A fitted model's guesses for materials that may not exist (not calculations):

Formula	Symmetry	Case	Functional	Result
Ba2Ga5As5	Pnma, #62	-	ML-r2SCAN+rVV10 and r2SCAN	polaron binding energy Ep (holes) 12.0 meV
SrBi2Ta2O9	Cmc21	Pb on Bi's site	ML-r2SCAN, against HSE06's band edges	deepest defect transition level, from the nearer of the VBM and CBM 1.12 eV
PrAgAs2	Pnma, #62	-	ML-r2SCAN meta-GGA	interband imaginary permittivity ε″ at 1 eV 12.5
Rb3Mn2PaO8	P1, #1	-	ML-r2SCAN+U shifted to the HSE06 gap	optical birefringence (λ → ∞) 0.167
La2ThSe5	Pnma	-	ML-r2SCAN+rVV10	mdh* 0.81 m0
AlTi4N2S	P-6m2, #187	-	ML-r2SCAN meta-GGA	interband imaginary permittivity ε″ at 0.5 eV 50
Y2MgCoNiTe5	P2/c, #13	-	ML-r2SCAN+rVV10	minimum plasma frequency 0.57 eV
Pb3As2O8	C2	-	ML-r2SCAN meta-GGA	phonon contribution to the Helmholtz free energy (T = 298 K) 12 meV/atom
Ti2BeCdTe2O4	P-1	at 300 K	ML-r2SCAN meta-GGA	lattice thermal conductivity along the c axis 2.37 W/m-K
LaRh3O6	Cm	-	ML-r2SCAN shifted to the HSE06 gap	direct-transition absorption coefficient α(589 nm) 0.0 per μm
ZnScCrO4	Imma, #74	-	ML-r2SCAN+U shifted to the HSE06 gap	refractive index extrapolated to infinite wavelength 2.00
Sr2Pt3CuAs4	P-4m2	-	ML-r2SCAN meta-GGA	optical absorption per unit volume of a small spherical particle in water between 400 and 700 nm 25.1 μm²/μm³